# Output of a DFT surrogate for materials that may not exist

ML-r2SCAN+rVV10 with HSE06 band edges run on Cu(111) on SiO2(101) (α-cristobalite structure) finished: n-SBH = 3.90 eV
ML-r2SCAN meta-GGA run on Ba2ScIr2O2 (I4/mmm, No. 139), (103) slab finished: surface formation energy = 0.79 J/m^2
ML-r2SCAN meta-GGA run on Tc2PtB (Cmcm, No. 63), (110) slab finished: E_vac − EF = 4.88 eV
ML-r2SCAN+rVV10 with HSE06 band edges run on K3CuS2 (R-3c, No. 167), Cu-on-S antisite, in the growth regime where the defect forms most readily (remark: further charges may be stable) finished: formation energy (EF = Eg/2) = 2.47 eV